Machine-learning estimates, not calculations

Si-site Cl with an adjacent Si vacancy [+2] in SiC (4H) was studied in surrogate r2SCAN, where its migration barrier equals 5.68 eV.